According to ML-r2SCAN meta-GGA, amorphous La59As41 oxynitride with 7% N (remark: a learned potential made the glass) has a formation energy per atom (ΔEf) of -2.9 eV per atom. According to ML-r2SCAN meta-GGA, the (203) face of Ba2Pd3 in No. 64 has a r²SCAN adsorption energy of NH3 of -0.7 eV.